amorphous C₄₄H₃₇O₈Si₁₁ (ρ = 2.083 g/cm³); ML-r2SCAN+rVV10 (remark: a learned potential made the glass); E 110 GPa
monolayer arsenene on Mo(100); ML-r2SCAN+rVV10 with HSE06 band edges (remark: this method failed a lab check); n-type Schottky barrier height 1.12 eV
amorphous Si₀.₅₅Al₀.₃La₀.₁₅OxNy (N/(N+O) = 0.66); ML-r2SCAN+rVV10 (remark: a learned potential made the glass); E 164 GPa
Nb₃La electrode on a-SiO₂; ML-DFT-r2SCAN (remark: a learned potential made the glass); unrelaxed work of separation 2.09 J/m²
glassy CaO/PbO-doped Al2O3 (10.8 mol% CaO and 9 mol% PbO); ML-DFT-r2SCAN (remark: a learned potential made the glass); static relative permittivity 9.3
RbNaZrCl₆ (Pmc2₁); ML-r2SCAN+rVV10; predicted bandgap energy 3.99 eV
largely disordered Ti₃Mo electrode on a-ZrO₂; ML-DFT-r2SCAN (remark: a learned potential made the glass); unrelaxed work of separation 4.58 J/m²
Be12Si8BAsO24 (P-43m); ML-DFT-r2SCAN (remark: without LO-TO splitting); highest Γ-point phonon frequency 1100 1/cm